* film of Bi$_{3}$Au on hafnium oxide: ML-DFT (r2SCAN) (remark: a learned potential made the glass) work per unit area to separate the interface without relaxation 0.3 J m-2
* NiPt on amorphous SiO2: ML-DFT (r2SCAN) (remark: a learned potential made the glass) work per unit area to separate the interface without relaxation 0.6 J m-2
* largely disordered Hf3Ca on amorphous HfO2: ML-DFT (r2SCAN) (remark: a learned potential made the glass) work per unit area to separate the interface without relaxation 4.1 J m-2
* film of crystalline Hf$_{3}$TaN$_{4}$ on hafnium oxide, with 4.5 interfacial O atoms per nm²: ML-DFT (r2SCAN) (remark: a learned potential made the glass) work per unit area to separate the interface without relaxation 5.4 J m-2
* film of crystalline IrNb on alumina: ML-DFT (r2SCAN) (remark: a learned potential made the glass) work per unit area to separate the interface without relaxation 3.3 J m-2
* film of crystalline TaWC$_{2}$ on zirconia, with 4.5 interfacial O atoms per nm²: ML-DFT (r2SCAN) (remark: a learned potential made the glass) work per unit area to separate the interface without relaxation 3.2 J m-2
* Ti3Nb on amorphous Al2O3: ML-DFT (r2SCAN) (remark: a learned potential made the glass) work per unit area to separate the interface without relaxation 3.9 J m-2
* film of Hf$_{3}$Ca on hafnium oxide: ML-DFT (r2SCAN) (remark: a learned potential made the glass) work per unit area to separate the interface without relaxation 3.0 J m-2
* film of BaCd on hafnium oxide, with 7 interfacial O atoms per nm²: ML-DFT (r2SCAN) (remark: a learned potential made the glass) work per unit area to separate the interface without relaxation 2.9 J m-2
* Rh3Ni on amorphous ZrO2 with 7 O/nm² between them: ML-DFT (r2SCAN) (remark: a learned potential made the glass) work per unit area to separate the interface without relaxation 2.0 J m-2
* film of crystalline ZrAlN$_{2}$ on hafnium oxide: ML-DFT (r2SCAN) (remark: a learned potential made the glass) work per unit area to separate the interface without relaxation 3.0 J m-2
* crystalline NbTiC2 on amorphous SiO2: ML-DFT (r2SCAN) (remark: a learned potential made the glass) work per unit area to separate the interface without relaxation 0.8 J m-2
* Nb3Ga on amorphous HfO2: ML-DFT (r2SCAN) (remark: a learned potential made the glass) work per unit area to separate the interface without relaxation 2.1 J m-2
* film of crystalline PtAu on zirconia: ML-DFT (r2SCAN) (remark: a learned potential made the glass) work per unit area to separate the interface without relaxation 1.0 J m-2
* film of Lu$_{3}$In on hafnium oxide: ML-DFT (r2SCAN) (remark: a learned potential made the glass) work per unit area to separate the interface without relaxation 3.7 J m-2
* film of crystalline Ir$_{3}$Au on alumina: ML-DFT (r2SCAN) (remark: a learned potential made the glass) work per unit area to separate the interface without relaxation 1.1 J m-2
* Bi3Os on amorphous SiO2: ML-DFT (r2SCAN) (remark: a learned potential made the glass) work per unit area to separate the interface without relaxation 0.0 J m-2
* film of CrZr$_{3}$ on alumina: ML-DFT (r2SCAN) (remark: a learned potential made the glass) work per unit area to separate the interface without relaxation 3.6 J m-2
* crystalline Ti3MoN4 on amorphous HfO2 with 4.5 O/nm² between them: ML-DFT (r2SCAN) (remark: a learned potential made the glass) work per unit area to separate the interface without relaxation 4.4 J m-2
* film of crystalline AgAlN$_{2}$ on alumina, with 2 interfacial O atoms per nm²: ML-DFT (r2SCAN) (remark: a learned potential made the glass) work per unit area to separate the interface without relaxation 2.6 J m-2
* film of WPt on hafnium silicate: ML-DFT (r2SCAN) (remark: a learned potential made the glass) work per unit area to separate the interface without relaxation 1.2 J m-2
* film of largely disordered BaW on hafnium oxide: ML-DFT (r2SCAN) (remark: a learned potential made the glass) work per unit area to separate the interface without relaxation 2.7 J m-2
* largely disordered CaMo on amorphous HfSiO4: ML-DFT (r2SCAN) (remark: a learned potential made the glass) work per unit area to separate the interface without relaxation 3.0 J m-2
* film of crystalline Ni$_{3}$W on hafnium oxide: ML-DFT (r2SCAN) (remark: a learned potential made the glass) work per unit area to separate the interface without relaxation 2.4 J m-2